According to ML-DFT (r2SCAN), the neutral Vac_S defect in cubic NaSn3SiS3 [I-43m] (S-rich limit) has an energy of formation of 2.2 eV.
According to ML-r2SCAN+rVV10, the (001) surface of Cu2SnO5 [P2/c] has an E_vac − E_VBM of 7.2 eV.
At the ML-r2SCAN+rVV10 level, triclinic Hf3MoW2O15 [P-1] shows an effective mass of holes of 8 m_e.
According to ML-r2SCAN+rVV10, the (100) facet of tetragonal CaBeTe2 [I-42d] has a surface energy of 0.4 J m-2.
At the ML-r2SCAN+rVV10 with HSE06 band edges level, monolayer h-BN on PtTe (remark: this method failed a lab check) shows an electron barrier height of 3.6 eV.
According to ML-DFT (r2SCAN), the (110) facet of monoclinic AcZnSbO5 [C2/c] has an E_vac − E_VBM of 6.0 eV.
According to an ML model of a dielectric-dependent hybrid with spin–orbit coupling, β-Al0.75In0.5Ga0.75O3/β-Al0.25Ga1.75O3 on β-Al0.5Ga1.5O3(001) (remark: this method failed a lab check) has a valence band offset ΔE_v (positive if lower in the second layer) of 0.2 eV.
At the ML-DFT (r2SCAN) level, triclinic CsLi3PbO4 [P-1] shows a low-frequency dielectric constant of 10.